Estimates for ideal, clean interfaces

orthorhombic Ag2BaSnS4(100) deposited on cubic SrF2(111) | ML-estimated r2SCAN+rVV10 | W_sep 0.5 J m-2
V(110) on YF3(010) (β-YF3 structure) | ML-estimated r2SCAN+rVV10 (remark: this method failed a lab check: a work of adhesion's change between two substrates) | W_sep 0.8 J m-2
tetragonal GeO2(100) deposited on cubic SnTe(100) | ML-estimated r2SCAN+rVV10 | W_sep 0.5 J m-2
P-62m Pd2Si(10-10) on I-43d Cu15Si4(100) | ML-estimated r2SCAN+rVV10 | W_sep 2.9 J m-2
orthorhombic Pd3S(111) deposited on rhombohedral Ca2AsI(0001) | ML-estimated r2SCAN+rVV10 (remark: this method failed a lab check: work of separation) | W_sep 0.8 J m-2
P-3m1 Sm2O2Se(01-11) on Cmcm La3TaO7(100) | ML-estimated r2SCAN+rVV10 | W_sep 0.7 J m-2
cubic ScPd3(111) deposited on cubic MgAl2O4(111) | ML-estimated r2SCAN+rVV10 (remark: this method failed a lab check: work of separation) | W_sep 2.8 J m-2
Ir(111)–CoSi(110) (FeSi structure) interface | ML-estimated r2SCAN+rVV10 (remark: this method has passed no lab check, and failed one on pairs that react) | W_sep 4.1 J m-2
orthorhombic HfTe5(010) deposited on α-Al(110) | ML-estimated r2SCAN+rVV10 | W_sep 0.5 J m-2
tetragonal YSi2(001) deposited on monoclinic Pt3Si(11-1) | ML-estimated r2SCAN+rVV10 | W_sep 3.7 J m-2
tetragonal WSi2(001) deposited on tetragonal MnO2(100) | ML-estimated r2SCAN+rVV10 (remark: this method failed a lab check: work of separation) | W_sep 2.7 J m-2
M'-type GdTaO4(11-1) deposited on cubic CaO(100) | ML-estimated r2SCAN+rVV10 | W_sep 1.1 J m-2
cubic LuPd(110) deposited on hexagonal Zr(10-10) | ML-estimated r2SCAN+rVV10 | W_sep 2.8 J m-2
monoclinic Ir4Si5(001) deposited on hexagonal Zr(10-11) | ML-estimated r2SCAN+rVV10 | W_sep 4.1 J m-2
cubic LaNi2(111) deposited on rhombohedral InF3(01-12) | ML-estimated r2SCAN+rVV10 (remark: this method failed a lab check: work of separation) | W_sep 2.9 J m-2
cubic Nb3Ge(100) deposited on cubic TbHg(100) | ML-estimated r2SCAN+rVV10 | W_sep 3.3 J m-2
orthorhombic FeSi2(110) deposited on orthorhombic Cu2CdGeS4(010) | ML-estimated r2SCAN+rVV10 | W_sep 1.3 J m-2
L12 NbRh3(111) deposited on tetragonal TiH2(101) | ML-estimated r2SCAN+rVV10 | W_sep 3.4 J m-2
CsCl-type TiTc(111) deposited on trigonal Sb2Te(0001) | ML-estimated r2SCAN+rVV10 | W_sep 3.5 J m-2
cubic Pd3Sn(100) deposited on orthorhombic Cu3Ge(001) | ML-estimated r2SCAN+rVV10 | W_sep 3.1 J m-2
tetragonal Cu2CdGeSe4(103) deposited on loellingite FeAs2(010) | ML-estimated r2SCAN+rVV10 | W_sep 0.7 J m-2
hexagonal AlB2(10-12) deposited on tetragonal V3B2(100) | ML-estimated r2SCAN+rVV10 | W_sep 5.1 J m-2
monoclinic Nb2Se3(10-1) deposited on tetragonal TaP(101) | ML-estimated r2SCAN+rVV10 | W_sep 0.8 J m-2
hexagonal Ti3Se4(10-10) deposited on trigonal La2O3(0001) | ML-estimated r2SCAN+rVV10 (remark: this method failed a lab check: work of separation) | W_sep 1.3 J m-2
NaCl-type ThSe(100) deposited on tetragonal LaOCl(001) | ML-estimated r2SCAN+rVV10 (remark: this method failed a lab check: work of separation) | W_sep 0.9 J m-2
Y(0001) on Al2SiO5(001) (andalusite structure) | ML-estimated r2SCAN+rVV10 (remark: this method failed a lab check: a work of adhesion's change between two substrates) | W_sep 2.2 J m-2
orthorhombic Ir2Si(010) deposited on cubic Cu3TaSe4(100) | ML-estimated r2SCAN+rVV10 (remark: this method failed a lab check: work of separation) | W_sep 1.3 J m-2
F-43m AlSb(100) on I-42d CdSnAs2(100) | ML-estimated r2SCAN+rVV10 | W_sep 1.5 J m-2
Pm-3m YPd3(111) on Pm-3m Ti3AlN(100) | ML-estimated r2SCAN+rVV10 | W_sep 3.1 J m-2
tetragonal MnIr(101) deposited on cubic CdTe(100) | ML-estimated r2SCAN+rVV10 (remark: this method failed a lab check: work of separation) | W_sep 1.6 J m-2
P6/mmm NbAu2(10-10) on F-43m ScAuSn(110) | ML-estimated r2SCAN+rVV10 (remark: this method failed a lab check: work of separation) | W_sep 3.3 J m-2
Ni(001)–Si-ended W5Si3(110) (W5Si3 structure) interface | ML-estimated r2SCAN+rVV10 (remark: this method has passed no lab check, and failed one on pairs that react) | W_sep 4.5 J m-2